Q: What does ML-HSE06 + SOC give for the In0.125Al0.3125Ga0.5625N/In0.0625Al0.3125Ga0.625N heterojunction, coherently strained to (10−10)-oriented GaN (remark: this method failed a lab check)?
A: The valence band offset of In0.125Al0.3125Ga0.5625N with respect to In0.0625Al0.3125Ga0.625N is 0.03 eV.

Task: estimate the ML-HSE06 + SOC result for the ZnCdSe (37.5% Zn)/In0.0625Al0.9375As0.3125Sb0.6875 heterojunction, coherently strained to (001)-oriented Al0.375Ga0.625Sb (remark: this method failed a lab check).
Answer: valence band offset of Zn0.375Cd0.625Se with respect to In0.0625Al0.9375As0.3125Sb0.6875 -0.94 eV

Q: What does ML-HSE06 + SOC give for the InGaAs (37.5% In)/Al0.4375Ga0.5625As0.1875P0.8125 heterojunction, coherently strained to (001)-oriented GaAs (remark: this method failed a lab check)?
A: The valence band offset of In0.375Ga0.625As with respect to Al0.4375Ga0.5625As0.1875P0.8125 is 0.64 eV.

Q: What does ML-HSE06 + SOC give for the In0.3125Ga0.6875As0.125Sb0.875/InAsP (12.5% P) heterojunction, coherently strained to (110)-oriented InP (remark: this method failed a lab check)?
A: The valence band offset of In0.3125Ga0.6875As0.125Sb0.875 with respect to InAs0.875P0.125 is 0.80 eV.

Q: What does ML-HSE06 + SOC give for the InGaSb (18.75% In)/In0.9375Al0.0625As0.3125P0.6875 heterojunction, coherently strained to (001)-oriented In0.25Al0.75Sb (remark: this method failed a lab check)?
A: The valence band offset of In0.1875Ga0.8125Sb with respect to In0.9375Al0.0625As0.3125P0.6875 is 0.60 eV.

Q: What does ML-HSE06 + SOC give for the AlAsSb (43.75% Sb)/InGaP (81.25% In) heterojunction, coherently strained to (001)-oriented In0.625Al0.375As (remark: this method failed a lab check)?
A: The valence band offset of AlAs0.5625Sb0.4375 with respect to In0.8125Ga0.1875P is 0.28 eV.

Task: estimate the ML-HSE06 + SOC result for the MgZnO (25% Mg)/MgZnO (37.5% Mg) heterojunction, coherently strained to (0001)-oriented Al0.25Ga0.75N (remark: this method failed a lab check).
Answer: valence band offset of Mg0.25Zn0.75O with respect to Mg0.375Zn0.625O 0.14 eV

Task: estimate the ML-HSE06 + SOC result for the In0.25Ga0.75As0.75Sb0.25/Al0.5625Ga0.4375As0.625Sb0.375 heterojunction, coherently strained to (001)-oriented InP (remark: this method failed a lab check).
Answer: valence band offset of In0.25Ga0.75As0.75Sb0.25 with respect to Al0.5625Ga0.4375As0.625Sb0.375 0.17 eV

Task: estimate the ML-HSE06 + SOC result for the In0.25Ga0.75As0.3125P0.6875/zinc selenide heterojunction, coherently strained to (001)-oriented Hg0.5625Mg0.4375S (remark: this method failed a lab check).
Answer: valence band offset of In0.25Ga0.75As0.3125P0.6875 with respect to ZnSe 0.62 eV

Task: estimate the ML-HSE06 + SOC result for the ZnCdSe (43.75% Zn)/indium phosphide heterojunction, coherently strained to (001)-oriented InP (remark: this method failed a lab check).
Answer: valence band offset of Zn0.4375Cd0.5625Se with respect to InP -0.35 eV

Q: What does ML-HSE06 + SOC give for the AlGaAs (93.75% Al)/AlGaAs (81.25% Al) heterojunction, coherently strained to (001)-oriented GaAs (remark: this method failed a lab check)?
A: The valence band offset of Al0.9375Ga0.0625As with respect to Al0.8125Ga0.1875As is -0.07 eV.

Q: What does ML-HSE06 + SOC give for the indium arsenide/In0.1875Al0.125Ga0.6875Sb heterojunction, coherently strained to (110)-oriented InP (remark: this method failed a lab check)?
A: The valence band offset of InAs with respect to In0.1875Al0.125Ga0.6875Sb is -0.72 eV.

Task: estimate the ML-HSE06 + SOC result for the In0.0625Al0.625Ga0.3125As/InAlP (81.25% In) heterojunction, coherently strained to (001)-oriented GaAs0.5625Sb0.4375 (remark: this method failed a lab check).
Answer: valence band offset of In0.0625Al0.625Ga0.3125As with respect to In0.8125Al0.1875P 0.31 eV

Q: What does ML-HSE06 + SOC give for the InGaAs (37.5% In)/In0.1875Al0.8125As0.5Sb0.5 heterojunction, coherently strained to (110)-oriented GaAs0.5625Sb0.4375 (remark: this method failed a lab check)?
A: The valence band offset of In0.375Ga0.625As with respect to In0.1875Al0.8125As0.5Sb0.5 is -0.16 eV.

Task: estimate the ML-HSE06 + SOC result for the InAsP (31.25% P)/In0.8125Al0.1875As0.75P0.25 heterojunction, coherently strained to (001)-oriented InSb (remark: this method failed a lab check).
Answer: valence band offset of InAs0.6875P0.3125 with respect to In0.8125Al0.1875As0.75P0.25 0.01 eV

Task: estimate the ML-HSE06 + SOC result for the In0.0625Al0.25Ga0.6875N/InGaN (18.75% In) heterojunction, coherently strained to (0001)-oriented Al0.1875Ga0.8125N (remark: this method failed a lab check).
Answer: valence band offset of In0.0625Al0.25Ga0.6875N with respect to In0.1875Ga0.8125N -0.34 eV

Q: What does ML-HSE06 + SOC give for the AlAsSb (12.5% Sb)/In0.4375Al0.375Ga0.1875As heterojunction, coherently strained to (001)-oriented InP (remark: this method failed a lab check)?
A: The valence band offset of AlAs0.875Sb0.125 with respect to In0.4375Al0.375Ga0.1875As is -0.06 eV.

Q: What does ML-HSE06 + SOC give for the CdS0.4375Se0.3125Te0.25/InAlP (56.25% In) heterojunction, coherently strained to (001)-oriented In0.4375Ga0.5625As (remark: this method failed a lab check)?
A: The valence band offset of CdS0.4375Se0.3125Te0.25 with respect to In0.5625Al0.4375P is 0.06 eV.

Task: estimate the ML-HSE06 + SOC result for the InGaAs (50% In)/In0.5Ga0.5As0.5625P0.4375 heterojunction, coherently strained to (001)-oriented InP (remark: this method failed a lab check).
Answer: valence band offset of In0.5Ga0.5As with respect to In0.5Ga0.5As0.5625P0.4375 0.11 eV

Q: What does ML-HSE06 + SOC give for the In0.5625Ga0.4375As0.625P0.375/Hg0.25Zn0.5Cd0.25Se heterojunction, coherently strained to (001)-oriented GaSb (remark: this method failed a lab check)?
A: The valence band offset of In0.5625Ga0.4375As0.625P0.375 with respect to Hg0.25Zn0.5Cd0.25Se is 0.50 eV.

Task: estimate the ML-HSE06 + SOC result for the InAlP (87.5% In)/ZnSTe (68.75% Te) heterojunction, coherently strained to (001)-oriented InP (remark: this method failed a lab check).
Answer: valence band offset of In0.875Al0.125P with respect to ZnS0.3125Te0.6875 -0.27 eV

Q: What does ML-HSE06 + SOC give for the InAlAs (75% In)/GaAsSb (62.5% Sb) heterojunction, coherently strained to (001)-oriented GaP0.25Sb0.75 (remark: this method failed a lab check)?
A: The valence band offset of In0.75Al0.25As with respect to GaAs0.375Sb0.625 is -0.57 eV.

Task: estimate the ML-HSE06 + SOC result for the GaAs0.0625P0.8125Sb0.125/AlAsP (43.75% P) heterojunction, coherently strained to (001)-oriented GaAs (remark: this method failed a lab check).
Answer: valence band offset of GaAs0.0625P0.8125Sb0.125 with respect to AlAs0.5625P0.4375 0.67 eV

Task: estimate the ML-HSE06 + SOC result for the InGaAs (87.5% In)/InAlP (81.25% In) heterojunction, coherently strained to (001)-oriented InAs0.5P0.5 (remark: this method failed a lab check).
Answer: valence band offset of In0.875Ga0.125As with respect to In0.8125Al0.1875P 0.41 eV